# ML estimates

Calculations on CaCr2O6 (space group C2/m) with ML-r2SCAN+U (remark: without LO-TO splitting) yield a highest phonon wavenumber at q = 0 (without LO–TO splitting) of 947 cm^-1.